Surrogate-model predictions

ML-hybrid DFT (HSE06) predicts that the (Li_Al–Zr_Al) defect complex in sapphire (Al2O3) (remark: shallow levels aren't counted) has an acceptor level (0/-) above Ev of 1.09 eV.